Machine-learning estimates, not calculations

1. tetragonal SrTiO3, Sc-on-Ti substitution next to the Fe-on-Sr substitution: surrogate HSE06 (remark: shallow levels aren't counted) 0/-1 ionization level above the VBM 1.62 eV
2. monoclinic HfO2 in P21/c, complex of phosphorus replacing a hafnium atom and tantalum in place of one hafnium atom: ML-predicted HSE06 (remark: shallow levels aren't counted) ε(-2/-3) above the valence band maximum 5.12 eV
3. wurtzite ZnO, Li interstitial beside Mo replacing a Zn atom: ML-predicted HSE06 (remark: shallow levels aren't counted) transition level above valence band (+2/+1) 2.19 eV
4. wurtzite BeO, B atom occupying a Be site paired with Ge substituting for Be: estimated HSE06 (remark: shallow levels aren't counted) transition level for -1/-3 relative to the VBM 8.17 eV
5. α-quartz SiO2, extra Cu atom between lattice sites in the first coordination shell of a single Na atom replacing Si: ML-predicted HSE06 (remark: shallow levels aren't counted) position of the +2/+1 level above the VBM 0.19 eV
6. B1 MgO, nearest-neighbor pair of substitutional Ti on the Mg sublattice and a S atom occupying an O site: ML-estimated HSE06 (remark: shallow levels aren't counted) transition level above valence band (+2/+1) 3.13 eV
7. wurtzite GaN in P63mc, W on Ga's site next to interstitial N: estimated HSE06 (remark: shallow levels aren't counted) +2/+1 level relative to the VBM 1.56 eV
8. corundum (Al2O3), 1NN complex of the Zn-on-Al substitution with substitutional Sc on the Al site: ML-predicted HSE06 (remark: shallow levels aren't counted) transition level above valence band (0/-1) 1.1 eV
9. bulk 2H-MoS2, C_S-Te_S pair: ML-HSE06 (remark: shallow levels aren't counted) transition level above valence band (-1/-2) 1.36 eV
10. zinc-blende ZnS, Ca_Zn substitution paired with copper at a zinc site: ML-estimated HSE06 (remark: shallow levels aren't counted) ε(+1/0) above the valence band maximum 0.11 eV
11. zinc-blende SiGe, B_Si-Cd_Si complex, an ordered alloy: surrogate HSE06 (remark: shallow levels aren't counted) thermodynamic charge transition level (-1/-2) from the valence band 0.46 eV
12. HfZrO4 in Pc, F_O substitution paired with Re on the Zr site, an ordered alloy: ML-HSE06 (remark: shallow levels aren't counted) ε(-1/-2) above the valence band maximum 4.91 eV